Machine-learning estimates, not calculations

compound & functional & remark & result \\
\hline
PtCoO2 (0001) (R-3m) on GaPO4 (0001) (P3_121) & estimated r2SCAN+rVV10 & this method failed a lab check: work of separation & work of separation (WoS) 3 J/m2 \\
CaGeN2 (110) (I-42d) on Sb2Te3 (0001) (R-3m) & estimated r2SCAN+rVV10 & - & work of separation (WoS) 0.4 J/m2 \\
ZnTiO3 (0001) covered by Fe (110) & estimated r2SCAN+rVV10 & this method failed a lab check: a work of adhesion's change between two substrates & interfacial cleavage energy 1.4 J/m2 \\
ScSe (100) (Fm-3m) on PbCl2 (001) (Pnma) & estimated r2SCAN+rVV10 & this method failed a lab check: work of separation & work of separation (WoS) 0.5 J/m2 \\
CrSi2 (10-10) (P6_222) on CdSe (110) (F-43m) & estimated r2SCAN+rVV10 & - & work of separation (WoS) 1.6 J/m2 \\
R-3m Ti8C5(0001) on P21/m MoTe2(001) & estimated r2SCAN+rVV10 & - & work of separation (WoS) 2.3 J/m2 \\
ScSe (100) (Fm-3m) on GaAs (110) (F-43m) & estimated r2SCAN+rVV10 & this method failed a lab check: work of separation & work of separation (WoS) 1 J/m2 \\
WC (11-20) (P-6m2) on Hf5Te4 (110) (I4/m) & estimated r2SCAN+rVV10 & - & work of separation (WoS) 2.3 J/m2 \\
MoSi-ended Mo3Si (001) covered by Sc (0001) & estimated r2SCAN+rVV10 & this method has passed no lab check, and failed one on pairs that react & interfacial cleavage energy 3.6 J/m2 \\
WSi2 (110) (I4/mmm) on HfC (100) (Fm-3m) & estimated r2SCAN+rVV10 & - & work of separation (WoS) 2.8 J/m2 \\
ZrS (001) (P4/nmm) on LuIr2 (110) (Fd-3m) & estimated r2SCAN+rVV10 & - & work of separation (WoS) 2.6 J/m2 \\
FePd (101) (P4/mmm) on TmMg (100) (Pm-3m) & estimated r2SCAN+rVV10 & - & work of separation (WoS) 3.2 J/m2 \\
NdOCl (001) (P4/nmm) on UO3 (100) (Pm-3m) & estimated r2SCAN+rVV10 & - & work of separation (WoS) 0.9 J/m2 \\
LiTl (100) (Pm-3m) on Zr9S2 (001) (I4_1/amd) & estimated r2SCAN+rVV10 & - & work of separation (WoS) 2.4 J/m2 \\
I4/mcm Mo2B(101) on Pnma K2SO4(001) & estimated r2SCAN+rVV10 & this method failed a lab check: work of separation & work of separation (WoS) 0.7 J/m2 \\
Pnma IrGe(101) on P6/mmm LaCu2(10-11) & estimated r2SCAN+rVV10 & - & work of separation (WoS) 2.8 J/m2 \\